Rough figures, taken from calculations and perturbed at random

Q: What does approximate HSE06 give for a complex of a gallium substitutional on aluminum and an yttrium substitutional on aluminum in α-alumina (remark: some electrons of Ga_Al(-2) may be the host's own)?
A: The pair binding energy for Ga_Al²⁻ + Y_Al⁰ → (Ga_Al–Y_Al)²⁻ (> 0 is attractive) is -0.17 eV.

Task: estimate the approximate HSE06 result for a complex of a boron substitutional on gallium and a gallium-site vacancy in gallium nitride (remark: B_Ga–v_Ga(+2) can rearrange into a lower defect; the host may rearrange around B_Ga–v_Ga(+2); B_Ga–v_Ga can rearrange into a lower defect).
Answer: pair binding energy for p-type limit, E_F = E_v (> 0 is attractive) 0.18 eV

Q: What does approximate HSE06 give for Br migration by the interstitial mechanism in HfO2 [P21/c] (monoclinic, charge -1) (remark: The r2SCAN search in 240 sites also met a path whose top is at only about 1.2 eV)?
A: The (1 0 0) in-plane migration barrier is 1.7 eV.

Q: What does approximate HSE06 give for a complex of aluminum at a substitutional site and hydrogen in an interstitial position in germanium?
A: The pair binding energy for neutral defects (> 0 is attractive) is 1.19 eV.

Q: What does approximate HSE06 give for a complex of a fluorine substitutional on oxygen and a nitrogen substitutional on oxygen in rutile tin dioxide [P42/mnm, No. 136]?
A: The pair binding energy for F_O⁺ + N_O⁰ → (F_O–N_O)⁺ (> 0 is attractive) is -0.06 eV.

Q: What does approximate r2SCAN give for palladium interstitial migration in gallium arsenide (neutral)?
A: The migration energy (E_m) for three-dimensional transport is 0.54 eV.

Task: estimate the approximate HSE06 result for Li on Ga's site next to a vacancy of O in β-Ga2O3 [C2/m].
Answer: (2+/+) CTL below the CBM 4.4 eV

Task: estimate the approximate HSE06 result for tantalum interstitial migration in rutile titanium dioxide [P42/mnm, No. 136] (+5 charge state) (remark: r2SCAN's barrier changed by -0.34 eV from the smaller supercell to the larger, so it may not be converged in the cell's size; In r2SCAN another form that isn't compact lies up to 0.2 eV below the one that the barrier counts from).
Answer: (0 0 1) in-plane migration barrier 1.28 eV

Task: estimate the approximate HSE06 result for a complex of fluorine in an interstitial position and hydrogen in an interstitial position in alpha-quartz silica (remark: F_i can rearrange into a lower defect).
Answer: pair binding energy for neutral defects (> 0 is attractive) 5.41 eV

Q: What does approximate HSE06 give for a complex of an aluminum-site vacancy and hydrogen in an interstitial position in aluminum arsenide (remark: v_Al–H_i can rearrange into a lower defect)?
A: The (+/0) CTL above the VBM is 0.31 eV.

Task: estimate the approximate r2SCAN result for H migration by the interstitial mechanism in CaF2 [Fm-3m] (fluorite-type, charge -1).
Answer: migration energy (E_m) for three-dimensional transport 0.54 eV

Task: estimate the approximate HSE06 result for a complex of a lanthanum substitutional on zirconium and an yttrium substitutional on zirconium in monoclinic zirconia [P21/c, No. 14] (remark: the host may rearrange around La_Zr–Y_Zr(+2); the host may rearrange around La_Zr–Y_Zr(+1)).
Answer: (2+/+) CTL above the VBM 0.26 eV

Q: What does approximate HSE06 give for a complex of an aluminum substitutional on zirconium and a tantalum substitutional on hafnium in ordered Hf0.5Zr0.5O2 [Pc, No. 7] (long-range-ordered alloy)?
A: The pair binding energy for Al_Zr⁻ + Ta_Hf⁰ → (Al_Zr–Ta_Hf)⁻ (> 0 is attractive) is -0.27 eV.

Task: estimate the approximate HSE06 result for C on N's site next to C on Si's site in β-Si3N4 [P63/m].
Answer: pair binding energy for C_N⁺ + C_Si⁺ + h⁺ → (C_N–C_Si)³⁺ (> 0 is attractive) 0.5 eV

Task: estimate the approximate HSE06 result for a complex of germanium at a substitutional site and antimony at a substitutional site in silicon.
Answer: pair binding energy for neutral defects (> 0 is attractive) 0.34 eV

Task: estimate the approximate HSE06 result for gallium interstitial migration in bulk 2H-tungsten disulfide [P63/mmc, No. 194] (+1 charge state) (remark: r2SCAN's barrier changed by -0.15 eV from the smaller supercell to the larger, so it may not be converged in the cell's size).
Answer: (0 0 1) in-plane migration barrier 1.35 eV